Estimates, from a fitted model

ML-estimated elastic constant C33 [GPa]
P42/mnm Sn0.6Ir0.4O2 = 469
Ba4B2Br3F11 = 45.6
K2SrO2 = 77